Estimates for ideal, clean interfaces

{"compound": "Pmn21 Cu2MgSiSe4(110) on R-3m ScAlCO(01-12)", "method": "ML-predicted r2SCAN+rVV10", "interfacial work of separation [J/m2]": 0.94}